Approximate values from a learned model for known or invented materials (not simulated directly).

With ML-r²SCAN with HSE06 band edges, we obtain for a Pd_{Lu} center in monoclinic Ti4Lu2O11 (space group C2/c) (in the growth that favours it most) (remark: further charges may be stable) a formation energy (EF = Eg/2) of 1.54 eV.

With ML-r²SCAN+rVV10, we obtain for the (211) surface plane of orthorhombic InCa11Sb9 (space group Iba2) (from the bulk band edges) an ionization potential (IP) of 3.90 eV.

With ML-r²SCAN+rVV10, we obtain for Sr2Ru3O10(10-1) (C2/m) grown on copper aluminum ditelluride (110) (I-42d) (remark: this method failed a lab check) an ideal work of separation (W_sep) of 1.65 J/m2.

With ML-r2SCAN, we obtain for the (101) surface plane of orthorhombic MnAc2O2Se2 (space group Pnma) an ionization potential (IP) of 3.92 eV.

With ML-r²SCAN+rVV10, we obtain for Pb–Sn–O glass (43.5 at.% Pb, 4.3 at.% Sn and 52.2 at.% O) (remark: a learned potential made the glass) a ΔEf of -1.29 eV atom⁻¹.

With an ML model of a learned potential, we obtain for amorphous Al49Si40Sr6Ti5 oxide a density (d) of 2.66 g/cc.

With ML-r2SCAN, we obtain for dilute-limit Sb incorporation in hexagonal Zr (space group P63/mmc) a solution energy E_sol (elemental solute reference) of -1.50 eV.

With ML-r²SCAN with hybrid band edges, we obtain for an indium phosphide channel with an amorphous praseodymium(III) oxide dielectric (remark: a learned potential made the glass; this method failed a lab check; 4f levels left out) a conduction band offset (insulator relative to the semiconductor) of 2.25 eV.